Surrogate-model predictions

[ML-r2SCAN+rVV10] DyH₂(110) [Fm-3m]/BiNbO₄(010) [Pnna] stack (remark: this method failed a lab check: work of separation): work of separation = 1.66 J m-2
[ML-r2SCAN+rVV10] FeNi(001) [P4/mmm]/MgTa₂O₆(100) [P4₂/mnm] stack (remark: this method failed a lab check: work of separation): work of separation = 1.75 J m-2
[ML-r2SCAN+rVV10] TbAs(100) [Fm-3m]/PbS(110) [Fm-3m] stack (remark: this method failed a lab check: work of separation): work of separation = 0.76 J m-2
[ML-r2SCAN+rVV10] Pmmn CuTe(001) on Pbca ZnSb(010) (remark: this method failed a lab check: work of separation): work of separation = 0.25 J m-2
[ML-r2SCAN+rVV10] CoGe₂(201) [Cmce]/Zn₂PN₃(100) [Cmc2₁] stack (remark: this method failed a lab check: work of separation): work of separation = 1.23 J m-2
[ML-r2SCAN+rVV10] LaGa₂(10-11) [P6/mmm]/Mo₃Si(110) [Pm-3n] stack: work of separation = 3.37 J m-2
[ML-r2SCAN+rVV10] Cu(111) [Fm-3m]/BaMg₂Bi₂(0001) [P-3m1] stack (remark: this method failed a lab check: work of separation): work of separation = 1.46 J m-2
[ML-r2SCAN+rVV10] Y₂C(10-14) [R-3m]/GaP(110) [F-43m] stack (remark: this method failed a lab check: work of separation): work of separation = 1.67 J m-2
[ML-r2SCAN+rVV10] Aea2 Si2CN4(100) on Pm-3m Ca3SnO(110): work of separation = 1.52 J m-2
[ML-r2SCAN+rVV10] IrGe(001) [Pnma]/MgTe(11-20) [P6₃mc] stack (remark: this method failed a lab check: work of separation): work of separation = 1.05 J m-2
[ML-r2SCAN+rVV10] P-6m2 WN(0001) on Fm-3m SrO(100) (remark: this method failed a lab check: work of separation): work of separation = 1.51 J m-2
[ML-r2SCAN+rVV10] P6/mmm VB2(10-11) on P-3m1 La2O2S(01-11) (remark: this method failed a lab check: work of separation): work of separation = 1.06 J m-2
[ML-r2SCAN+rVV10] P21/c MoO2(10-1) on R-3 MgPSe3(0001) (remark: this method failed a lab check: work of separation): work of separation = 0.23 J m-2
[ML-r2SCAN+rVV10] P6/mmm ThNi2(10-11) on R-3m TlErS2(0001) (remark: this method failed a lab check: work of separation): work of separation = 1.21 J m-2
[ML-r2SCAN+rVV10] MoP₂(010) [Cmc2₁]/Zr₅Te₄(110) [I4/m] stack: work of separation = 1.19 J m-2
[ML-r2SCAN+rVV10] P63/mmc PtSb(10-11) on R-3m SrNiF6(11-20) (remark: this method failed a lab check: work of separation): work of separation = 1.23 J m-2
[ML-r2SCAN+rVV10] Pnma CaSnO3(001) on F-43m BP(110): work of separation = 2.72 J m-2
[ML-r2SCAN+rVV10] Ta₃Al₂C(100) [P4₁32]/Os(0001) [P6₃/mmc] stack: work of separation = 4.89 J m-2
[ML-r2SCAN+rVV10] Pb(111) on Sn-ended CaSnO3(010) (orthorhombic perovskite structure) (remark: this method failed a lab check: a work of adhesion's change between two substrates): work of separation = 0.83 J m-2
[ML-r2SCAN+rVV10] Cu(100) [Fm-3m]/InSb(100) [F-43m] stack (remark: this method failed a lab check: work of separation): work of separation = 1.76 J m-2
[ML-r2SCAN+rVV10] Au(001) on BaF2(111) (fluorite structure) (remark: this method failed a lab check: a work of adhesion's change between two substrates): work of separation = 0.49 J m-2
[ML-r2SCAN+rVV10] CoGa(110) [Pm-3m]/Nb₄AlC₃(0001) [P6₃/mmc] stack: work of separation = 4.18 J m-2
[ML-r2SCAN+rVV10] Nb(110) [Im-3m]/LiGa(110) [Fd-3m] stack: work of separation = 2.59 J m-2
[ML-r2SCAN+rVV10] TiSi₂(001) [Cmcm]/Ag₂GeS₃(110) [Cmc2₁] stack (remark: this method failed a lab check: work of separation): work of separation = 1.5 J m-2
[ML-r2SCAN+rVV10] HfTe₅(021) [Cmcm]/Ta(110) [Im-3m] stack: work of separation = 2.25 J m-2
[ML-r2SCAN+rVV10] Pm-3n Nb3Au(110) on Pnma SrHfO3(001) (remark: this method failed a lab check: work of separation): work of separation = 2.26 J m-2
[ML-r2SCAN+rVV10] PdTe₂(0001) [P-3m1]/NbN(10-10) [P-6m2] stack: work of separation = 0.52 J m-2
[ML-r2SCAN+rVV10] In(101) on PdSi(111) (MnP structure) (remark: this method has passed no lab check, and failed one on pairs that react): work of separation = 1.68 J m-2
[ML-r2SCAN+rVV10] TaSe₃(10-1) [P2₁/m]/Ti₂GaC(0001) [P6₃/mmc] stack: work of separation = 2.75 J m-2
[ML-r2SCAN+rVV10] C2/m Pt3Si(10-1) on Fm-3m HgF2(110) (remark: this method failed a lab check: work of separation): work of separation = 1.84 J m-2
[ML-r2SCAN+rVV10] NaF(100) [Fm-3m]/HfSe₂(0001) [P-3m1] stack: work of separation = 0.27 J m-2
[ML-r2SCAN+rVV10] WB₂(10-12) [P6₃/mmc]/Ag₃Sn(100) [Pmmn] stack: work of separation = 2.25 J m-2